- monoclinic SiO(SO4) (space group C2/c): ML-r²SCAN hole effective mass 3.1 m₀
- Al2As6Se9S3 (space group Cmc21): ML-r²SCAN+rVV10 hole effective mass 1.5 m₀
- monoclinic Tl2CeAg2S4 (space group C2/m): ML-r²SCAN+rVV10 hole effective mass 1.2 m₀
- orthorhombic Al2SiO5 (space group Cmcm): ML-r²SCAN hole effective mass 1.7 m₀